# A fitted model's guesses for known or invented materials (not first-principles results)

We ran ML-r2SCAN on Ti3Rh5 on Si(001) and found that its interface energy E$_{int}$ is 0.06 J m-2.
We ran ML-r2SCAN on the calcium monosilicide/diamond (100) interface and found that its interface energy E$_{int}$ is 3.87 J m-2.
We ran ML-r2SCAN on the trichromium silicide/H-terminated diamond (100) interface and found that its interface energy E$_{int}$ is 3.03 J m-2.
When Nb3In on AlP(001) is calculated with ML-r2SCAN, the interface energy E$_{int}$ is 0.58 J m-2.